Approximate values from a learned model for materials that may not exist (not calculations)

We ran ML-r2SCAN meta-GGA on YLaSiO5 [P63cm, no. 185] (evaluated at temperature T = 300 K) and found that its phonon thermal conductivity is 3.58 W m-1 K-1. We ran ML-r2SCAN meta-GGA on delafossite AlAuO2 [R-3m, no. 166] (evaluated at temperature T = 300 K) and found that its phonon thermal conductivity is 39 W m-1 K-1. We ran ML-r2SCAN meta-GGA on FeYNi3O6 [R-3c, no. 167] (evaluated at temperature T = 300 K) and found that its phonon thermal conductivity is 5.5 W m-1 K-1. We ran ML-r2SCAN+U on Cr2MnNiO6 [R3, no. 146] (evaluated at temperature T = 300 K) and found that its phonon thermal conductivity is 27.9 W m-1 K-1. We ran ML-r2SCAN meta-GGA on antifluorite Be2Si (evaluated at temperature T = 300 K) and found that its phonon thermal conductivity is 43 W m-1 K-1. We ran ML-r2SCAN+U on ScV2O10P2 [P21/c, no. 14] (evaluated at temperature T = 300 K) and found that its phonon thermal conductivity is 4.6 W m-1 K-1. When Sc10Al2Sn3O24 [P-3c1] (at 300 K) is calculated with ML-r2SCAN meta-GGA, the phonon thermal conductivity is 7.3 W m-1 K-1. When Cu2In4Si2Te9Se [R-3c, no. 167] (evaluated at temperature T = 300 K) is calculated with ML-r2SCAN+rVV10, the phonon thermal conductivity is 1.07 W m-1 K-1.